Learned estimates of DFT results for materials that may not exist

Mg(0001) on LaScO3(001) (orthorhombic perovskite structure)
functional: ML-r²SCAN+rVV10
remark: this method failed a lab check
work of separation (WoS): 1.01 J m⁻²

Cu3BeS4 in I-42m, (100) surface
functional: ML-r²SCAN+rVV10
vacuum work function: 5.97 eV

monoclinic HfO₂(10-1) covered by Sr₄P₂O(001), fit 3
functional: ML-r²SCAN+rVV10
remark: this method failed a lab check
work of interfacial separation: 1.36 J m⁻²

STaO₄ in Pna2₁
functional: ML-r²SCAN+U
effective mass of a hole (m*h): 4.1 m0

amorphous Ni73Zr27 oxide
functional: ML-r2SCAN
remark: a learned potential made the glass
low-frequency dielectric constant: 16.3

Bi₂Ba in P6/mmm, (20-21) slab
functional: ML-r2SCAN
surface energy: 0.37 J m⁻²

SnRa₃F₁₀ in Cmcm, K substitutional on Ra, growth conditions giving the lowest defect formation energy
functional: ML-r²SCAN with HSE06 band edges
remark: further charges may be stable
defect formation energy E^f for a mid-gap Fermi level: -0.61 eV

Sn₆Co₃Fe₇Lu in P2₁2₁2₁
functional: ML-r2SCAN
bulk modulus B: 110 GPa

Sc2Sb on 3C-SiC(001)
functional: ML-r²SCAN with HSE06 band edges
remark: this method failed a lab check
ΦBn: 0.24 eV

La6O8Se in R-3, (01-12) surface
functional: ML-r2SCAN
surface energy: 0.75 J m⁻²

PbZrO3/BiIn0.5Y0.5O3 on Ba0.5Sr0.5ZrO3(001)
functional: an ML model of a dielectric-dependent hybrid+SOC
remark: this method failed a lab check
CBO (BiIn₀.₅Y₀.₅O₃ relative to PbZrO₃): 0.28 eV

a-Nb₂O₅ in contact with SiGe₃
functional: ML-r²SCAN with hybrid band edges
remark: a learned potential made the glass; this method failed a lab check
ΔEc (Nb₂O₅ relative to SiGe₃): 0.63 eV

Zr(0001) on LaScO3(010) (orthorhombic perovskite structure)
functional: ML-r²SCAN+rVV10
remark: this method failed a lab check
work of separation (WoS): 2.35 J m⁻²

bismuth pyrostannate in Fd-3m, (111) slab, from the bulk band edges
functional: ML-HSE06
VBM depth below vacuum: 6.65 eV

Ti5TaO4 in R-3m, (0001) surface
functional: ML-BEEF-vdW, on RPBE's structures
O adsorption energy (BEEF-vdW): -2.80 eV

amorphous Hf55Ti38Al7 oxide
functional: ML-r²SCAN+rVV10
remark: a learned potential made the glass
per-atom formation energy: -3.54 eV/atom

V(110) on LiNbO3(11−20) (lithium niobate structure)
functional: ML-r²SCAN+rVV10 with HSE06 band edges
ΦBn: 0.71 eV

Cd0.75Mg0.25Se/Al0.5Ga0.5As0.8125Sb0.1875 on InP(001)
functional: ML-HSE06+SOC
remark: this method failed a lab check
VBO (Cd₀.₇₅Mg₀.₂₅Se relative to Al₀.₅Ga₀.₅As₀.₈₁₂₅Sb₀.₁₈₇₅): -1.07 eV

amorphous Si54Fe46 oxide
functional: ML-r²SCAN with HSE06's shift
remark: a learned potential made the glass; this method failed a lab check
estimated E_Tauc: 4.51 eV

Zn0.5625Mg0.4375Te/InAs on GaAs(001)
functional: ML-HSE06+SOC
remark: this method failed a lab check
VBO (Zn₀.₅₆₂₅Mg₀.₄₃₇₅Te relative to InAs): -0.22 eV

WSi₂As₄ in R3m
functional: ML-HSE06
electronic part of the relative permittivity (εel): 12.3

AgNSe₂O₈ in Cc
functional: ML-PBE0
estimated Eg: 3.95 eV

GdScO3 in Imma, (100) surface
functional: ML-r2SCAN
VBM depth below vacuum: 6.02 eV

BeY₂Ge₂O₈ in P-3m1
functional: ML-r2SCAN
effective mass of a hole (m*h): 3.8 m0